# Predictions of a model fitted to DFT for possibly hypothetical materials (not simulated directly)

ML-r2SCAN run on film of crystalline Ta₃Hf on ZrO₂ (remark: a learned potential made the glass; this method failed a lab check) finished: EWF = 3.6 eV
ML-r2SCAN run on film of Sn₃Pt on HfO₂ (remark: a learned potential made the glass; this method failed a lab check) finished: EWF = 4.3 eV
ML-r2SCAN run on CaPt on amorphous ZrO2 with 4.5 O/nm² between them (remark: a learned potential made the glass; this method failed a lab check) finished: EWF = 3.9 eV
ML-r2SCAN run on film of Ir₃Zr on HfSiO₄ (remark: a learned potential made the glass; this method failed a lab check) finished: EWF = 4.5 eV
ML-r2SCAN run on film of Ru₃Tl on HfSiO₄ (remark: a learned potential made the glass; this method failed a lab check) finished: EWF = 4.3 eV
ML-r2SCAN run on film of W₃Y on HfO₂ (remark: a learned potential made the glass; this method failed a lab check) finished: EWF = 3.4 eV
ML-r2SCAN run on Bi3Ta on amorphous Al2O3 with 7 O/nm² between them (remark: a learned potential made the glass; this method failed a lab check) finished: EWF = 5.0 eV
ML-r2SCAN run on film of Bi₃Ir on ZrO₂, interfacial oxygen 7 nm⁻² (remark: a learned potential made the glass; this method failed a lab check) finished: EWF = 4.9 eV
ML-r2SCAN run on film of crystalline Pb₃RhC₄ on Al₂O₃ (remark: a learned potential made the glass; this method failed a lab check) finished: EWF = 4.1 eV
ML-r2SCAN run on film of crystalline HfMoC₂ on SiO₂ (remark: a learned potential made the glass; this method failed a lab check) finished: EWF = 3.9 eV
ML-r2SCAN run on film of largely disordered Sc₃Pt on HfO₂, interfacial oxygen 7 nm⁻² (remark: a learned potential made the glass; this method failed a lab check) finished: EWF = 3.4 eV
ML-r2SCAN run on film of crystalline Sr₃Ir on Al₂O₃ (remark: a learned potential made the glass; this method failed a lab check) finished: EWF = 3.2 eV
ML-r2SCAN run on film of Sc₃Y on Al₂O₃ (remark: a learned potential made the glass; this method failed a lab check) finished: EWF = 3.4 eV
ML-r2SCAN run on film of MgAl on HfO₂ (remark: a learned potential made the glass; this method failed a lab check) finished: EWF = 3.3 eV
ML-r2SCAN run on largely disordered Zn3Ca on amorphous HfSiO4 with 7 O/nm² between them (remark: a learned potential made the glass; this method failed a lab check) finished: EWF = 4.0 eV
ML-r2SCAN run on film of CaMn on Al₂O₃ (remark: a learned potential made the glass; this method failed a lab check) finished: EWF = 3.3 eV